ML-DFT-r2SCAN predicts that MnBa$_2$Cu$_6$ (C2/m) has a formation enthalpy with spin-orbit coupling of 0.01 eV per atom.
ML-r2SCAN+U gives V2Mn3O8 (Pmn21) a phonon free energy at 200 K of 56.6 meV per atom.
ML-DFT-r2SCAN predicts that SrCo$_2$Mg$_5$ (Immm) has an RMS Fermi velocity of 3.94 ×10⁵ m/s.
ML-DFT-r2SCAN gives La4Cu3Te (Pmm2) an elastic stiffness constant C$_{44}$ of 16.0 GPa.